Estimates for ideal, clean interfaces

With ML-predicted r²SCAN+rVV10, we obtain for cubic Ti3AlN(100) covered by hexagonal AuSn(10-10) a work of separation of 2.1 J/m². Calculations on hexagonal NbSi2(0001) covered by hexagonal NbN(10-12) with ML-predicted r²SCAN+rVV10 yield a work of separation of 3.6 J/m². Calculations on orthorhombic PdGe(111) covered by rhombohedral NiS(02-21) with ML-predicted r²SCAN+rVV10 yield a work of separation of 1.6 J/m². Calculations on monoclinic LiTa3O8(110) covered by cubic CdS(110) with ML-predicted r²SCAN+rVV10 yield a work of separation of 0.3 J/m². With ML-predicted r²SCAN+rVV10, we obtain for tetragonal LaOBr(001) covered by hexagonal BaAg5(10-10) (remark: this method failed a lab check: work of separation) a work of separation of 0.4 J/m². Calculations on Imm2 Cu2GeTe3(121) on Pnma SnSe(100) with ML-predicted r²SCAN+rVV10 (remark: this method failed a lab check: work of separation) yield a work of separation of 0.3 J/m². With ML-predicted r²SCAN+rVV10, we obtain for hexagonal FeSn(0001) covered by cubic Rh(100) a work of separation of 4.7 J/m². With ML-predicted r²SCAN+rVV10, we obtain for Pbam Y4C5(100) on P63/mmc Ho(0001) a work of separation of 2.2 J/m². Calculations on C2/m TiO(001) on Pnma SnS(100) with ML-predicted r²SCAN+rVV10 (remark: this method failed a lab check: work of separation) yield a work of separation of 1.3 J/m². With ML-predicted r²SCAN+rVV10, we obtain for trigonal CaMg2Sb2(0001) covered by orthorhombic Ru5Si3(110) (remark: this method failed a lab check: work of separation) a work of separation of 2.4 J/m². Calculations on cubic Rh(111) covered by cubic LaPt2(100) with ML-predicted r²SCAN+rVV10 yield a work of separation of 3.4 J/m². With ML-predicted r²SCAN+rVV10, we obtain for 4H SiC(11-20) covered by rhombohedral Y2C(10-14) (remark: this method failed a lab check: work of separation) a work of separation of 3.2 J/m². Calculations on P63/mmc BaAgSb(11-20) on Fddd RuGa2(001) with ML-predicted r²SCAN+rVV10 yield a work of separation of 1.7 J/m². With ML-predicted r²SCAN+rVV10, we obtain for a film of Co(0001) on Fe2P-structured Pd2Si(11−21) (remark: this method has passed no lab check, and failed one on pairs that react) a work of separation of 3.4 J/m². Calculations on cubic BaS(100) covered by cubic LaS(100) with ML-predicted r²SCAN+rVV10 (remark: this method failed a lab check: work of separation) yield a work of separation of 0.5 J/m². Calculations on Im-3m Cs(110) on I4/mmm Th2N2Te(103) with ML-predicted r²SCAN+rVV10 (remark: this method failed a lab check: work of separation) yield a work of separation of 0.3 J/m².